Estimates, from a fitted model

# ML-estimated highest phonon frequency [cm⁻¹]; ML-estimated thermal conductivity [W/(m K)]; ML-estimated volume per atom [Å³]; ML-estimated incompressibility [GPa]
Cu3Ge5Y2 (Ibam) = 250 14.9 17.37 95
Co5Nd3O12 = 690 5.2 11.39 169
SrZrSe3O9 (P-6c2) = 890 1.41 15.73 38.4
MnBi1.2Sb0.8Te4 = 160 1.16 31.0 30.9
Br6I3Pd2Rb4 = 240 0.67 37.7 11.3
Na2Ca3Nb2O9 = 810 2.43 13.80 85
Li2Co(MoO4)2 (P-1) = 920 2.14 11.92 69
TiMn3RuSe7 = 280 1.20 20.6 60
Ge3O9RbV (P-6c2) = 1000 2.21 14.72 73
Hf5Lu3 = 140 14.7 24.9 76
LiBr0.83Cl0.17 = 210 1.29 20.3 27.6
BaY2Te3.84S0.16 = 200 1.06 34.5 41.2
Y2OSe2 = 440 2.49 21.3 82
Mg2As1.63V0.37O7 (C2/m) = 1000 3.39 12.08 94
CoVO2 (R-3m) = 600 6.9 10.13 176
AlCCl4CsO = 1200 0.82 28.8 9.2